Estimates, from a fitted model

# ML-estimated melting point [K]; ML-estimated Debye temperature θ_D [K]
Lu2S: 2200 247
Yb2Se2O7: 1500 347
ZnEuO2: 1800 350
LuGa2: 1500 282
Rb2EuVSiO7: 1500 321
Zn6P7: 1100 385
LaAsPt: 1900 238
RbAlCl4: 550 166
Sr2CeNb2N6: 1900 420
SrEuSnSe4 (Ama2): 1300 187
Cs3Tl2Au2F15: 670 153
Ga3S5: 1400 309
scandium oxychloride: 1800 358
Ho26Sn9Ru8: 1500 211
K2HfSi4N2Cl16: 540 174
Sr3Br2Cl4: 1000 220
MgAl: 880 407
SrNd2O4 (Pnma, No. 62): 2300 379
VFe2: 1700 494
SiPdPt: 1500 278
YbRb3Br6: 970 129
Sc2Br7Cl5: 440 132
Ta3Pr: 1900 170
GePd8: 1500 253